A fitted model's guesses for real and hypothetical materials.

Q: What does ML-DFT-r2SCAN give for monoclinic Cu₄Zn₅Ni (C2/m)?
A: The mean interband ε2 from 800 to 2500 nm is 26.

Q: What does ML-DFT-r2SCAN give for monoclinic Ti₃GeO₃ (C2/m)?
A: The elastic constant (C33) is 264 GPa.

Q: What does ML-DFT-r2SCAN give for monoclinic Mg₇Cu₂Ga₂ (C2/m)?
A: The states at Fermi level is 0.29 per eV per atom.

Q: What does ML-r2SCAN+rVV10 give for Cd(0001) on WO3(010) (monoclinic tungsten trioxide structure) (remark: this method failed a lab check)?
A: The work of adhesion (at most twice the metal's surface energy) is 0.6 J/m².

Task: estimate the ML-DFT-r2SCAN result for tetragonal ordered Mg₀.₅Zn₀.₅Se (P4̄m2).
Answer: largest shear thickness coupling k2 1 %

Task: estimate the ML-DFT-r2SCAN result for hexagonal Hf₄ZnSnN₂ (P6̄m2).
Answer: interband ε2 (2 eV) 18

Q: What does ML-r2SCAN+rVV10 shifted to the HSE06 gap give for rhombohedral Cs₄SnSb₂Cl₁₂ (R3̄m)?
A: The birefringence at 589 nm is 0.023.

Task: estimate the ML-DFT-HSE06 result for tetragonal CaLaZnVN₄ (I4̄).
Answer: predicted band gap with spin-orbit coupling 2.7 eV

Task: estimate the ML-r2SCAN+rVV10 and r2SCAN result for rhombohedral CaCdSeS (R3m).
Answer: hole Frohlich coupling 1.7

Q: What does ML-r2SCAN+rVV10 give for La3Nd3SmYSe8O4 (P-1)?
A: The distance to the next conduction band is 0.2 eV.

Q: What does ML-DFT-r2SCAN give for tetragonal Ni₅HgP (P4/mmm)?
A: The states at the Fermi level is 0.61 per eV per atom.

Q: What does ML-r2SCAN+rVV10 give for tetragonal Ca₂PrBiN (P4/mmm)?
A: The reflectance (dip in reflectance) is 15 %.

Q: What does ML-DFT-r2SCAN give for monoclinic Ti₄Ni₂Sn₅ (P2/m)?
A: The resistivity times mean free path along best axis is 16 ×10⁻¹⁶ Ω m².

Q: What does ML-r2SCAN+rVV10 and r2SCAN give for Ag3In2GaTe6 (C2)?
A: The largest longitudinal d is 2 pC/N.

Task: estimate the ML-r2SCAN+U result for triclinic V₂Mn₂O₇ (P1̄).
Answer: mean sound speed 3.5 km/s

Q: What does ML-r2SCAN+rVV10 give for cubic AmCrSnS₄ (Fd3̄m)?
A: The size of the spin polarisation at Fermi level is 88 %.

Q: What does ML-DFT-r2SCAN give for hexagonal ZrFe₅Ni₂SbAs (P6̄m2)?
A: The absorption of a small sphere in water (400 to 700 nm) is 14 μm²/μm³.

Q: What does ML-r2SCAN+rVV10 give for BiZnSe2Br (Pnma)?
A: The vibrational free energy (100 K) is 13 meV/atom.

Task: estimate the ML-DFT-r2SCAN result for tetragonal Mg₄NiAu₃ (P4/mmm).
Answer: states at the Fermi level 0.32 per eV per atom

Task: estimate the ML-DFT-r2SCAN result for tetragonal NaRu₂As₂ (I4/mmm).
Answer: size of the spin polarisation at Fermi level 6 %

Task: estimate the ML-DFT-r2SCAN result for amorphous Co70Fe11B8P11 (remark: a learned potential made the glass).
Answer: mean coordination 12

Task: estimate the ML-DFT-r2SCAN result for orthorhombic Rh₃B₂ (Fdd2).
Answer: Debye temperature 403 K

Q: What does ML-DFT-r2SCAN give for tetragonal Sr₂CoZn₃Al₄ (P4̄m2)?
A: The hydrostatic bulk modulus is 62 GPa.

Task: estimate the ML-DFT-r2SCAN result for SbCu6Mg5 (Cm).
Answer: spin polarisation of current 17 %